* amorphous Sb68Sc32 oxide: ML-DFT-r2SCAN (remark: a learned potential made the glass) formation energy -2.3 eV/atom
* TiNi/Si (111) Schottky contact: ML-DFT-r2SCAN interface energy -0.4 J/m²
* MgGa2S4 (magnesium gallium sulfide) in C2/c, S self-interstitial, in the growth that favours it most: ML-r2SCAN+rVV10 with HSE06 band edges (remark: further charges may be stable) formation energy with Fermi level in mid gap 1.6 eV
* Au2SiS3 in Cmc21: ML-DFT-r2SCAN electronic permittivity by r2SCAN 6.4
* PtRh5Zr2 in Amm2: ML-DFT-r2SCAN plasma frequency 4.8 eV
* KLiNdTaO5 in P4/nmm: ML-DFT-HSE06 (remark: 4f levels left out) estimated band gap 5.1 eV
* Ag8Al21As15Se16 in P-1, vacant Ag site: ML-DD-RSH-CAM (remark: further charges may be stable) transition level above valence band (0/-1) 0.2 eV
* IrSi3Tc(001) surface in P-4c2: ML-r2SCAN+rVV10 surface energy 2.5 J/m²
* O5PPbV(-113) surface in P-1, from the bulk band edges: ML-r2SCAN+U ionization potential 5.4 eV
* TiSb/Ge (110) Schottky contact: ML-r2SCAN with HSE06 band edges (remark: this method failed a lab check) electron barrier 0.5 eV
* Sc3YZn4(111) surface in P4/mmm: ML-DFT-r2SCAN surface energy 1.5 J/m²
* Tl (0001) on top of rutile-type MgF2 (110): ML-r2SCAN+rVV10 with HSE06 band edges electron barrier 2.1 eV
* HgP2 in R3m: ML-r2SCAN and r2SCAN+rVV10 electronic permittivity 18
* As4Ba3Zr2 in P21/c: ML-DFT-r2SCAN estimated band gap 0.0 eV
* MnRe2O8 in C2/m, Ni on Mn's site: ML-DFT-HSE06 (remark: further charges may be stable) transition level above valence band (0/-1) 3.4 eV
* MnSn4(100) surface in P4/mmm: ML-DFT-r2SCAN work function 4.2 eV
* Ca3InP4Rh in Cmc21: ML-DFT-r2SCAN formation energy -1.0 eV per atom
* Ga2GeN4OTh in I4/mcm: ML-DFT-r2SCAN bulk modulus 196 GPa
* a-Ga-Zn-O (cation ratio Ga:Zn = 59:41): ML-r2SCAN+rVV10 (remark: a learned potential made the glass) formation energy -1.8 eV/atom
* Hg0.375Cd0.5Mg0.125S0.1875Se0.25Te0.5625/Hg0.4375Mg0.5625Se on InP(001): ML-HSE06 + spin-orbit coupling (remark: this method failed a lab check) electron barrier from the first layer into the second 0.1 eV
* Au6Ba2Ge2Mo4O12Sr in R3m: ML-DFT-r2SCAN plasma frequency 2.3 eV
* Mo (molybdenum) in Fm-3m, dilute limit of Te doping: ML-DFT-r2SCAN heat of solution from its element 1.5 eV
* a-Hf19.7Sc6.2Zr6.2Y4.4O55.3N8.3: ML-r2SCAN+rVV10 (remark: a learned potential made the glass) formation energy -3.5 eV/atom
* PbCl2 (100) (Pnma) with a Co2B (101) (I4/mcm) overlayer: ML-r2SCAN+rVV10 (remark: this method failed a lab check) work of separation 1.0 J/m²
* junction between Al0.375Ga0.625As0.6875P0.3125 and In0.625Ga0.375As0.625P0.375, (001) orientation, at the in-plane lattice constant of In0.625Al0.375As: ML-HSE06 + spin-orbit coupling (remark: this method failed a lab check) hole barrier from the first layer into the second 0.0 eV
* Mg5V5Fe14Co8 in R3: ML-DFT-r2SCAN formation energy 0.0 eV per atom
* Br12Cs4SbTl(112) surface in I41/amd: ML-r2SCAN+rVV10 surface energy 0.2 J/m²
* Ga6MoO12 in R-3: ML-r2SCAN, quasi-harmonic to first order mean linear thermal expansion at 300 K by r2SCAN 10 10⁻⁶/K
* Nb2O5 in Pm-3m, (111) surface: ML-DFT-r2SCAN ionization potential 7.6 eV
* Cu11O26V6 in P-1: ML-r2SCAN+U bulk modulus 77 GPa
* amorphous Ge28Sn34Se25Te13: ML-r2SCAN+rVV10 (remark: a learned potential made the glass) formation energy -0.1 eV/atom
* junction between InAs and In0.625Al0.375As0.875Sb0.125, (001) orientation, at the in-plane lattice constant of InAs: ML-HSE06 + spin-orbit coupling (remark: this method failed a lab check) hole barrier from the first layer into the second 0.0 eV